Estimates, from a fitted model

# ML-estimated lattice thermal conductivity [W/(m K)]; ML-estimated total thermal conductivity [W/(m K)]; ML-estimated linear thermal expansion coefficient [10⁻⁶/K]; ML-estimated enthalpy of formation [eV/atom]
TaNiGe: 5.5 9 10.0 -0.45
Y5Zn4Pt2: 2.94 11 13.5 -0.79
Ta0.81NiS0.8Se0.2: 3.69 2.2 11.1 -0.74
Hf0.9Zr0.1Ru1.1Sb: 3.50 7.0 8.6 -0.70
P63/mcm Zr5Os0.6Fe0.4Sb3: 3.83 4.9 10.2 -0.79
PrCoP: 5.8 6.5 10.5 -1.09
Nb0.752Fe0.048CoSb: 3.41 4.7 9.3 -0.34
MgInFe2: 3.52 11 15.6 -0.01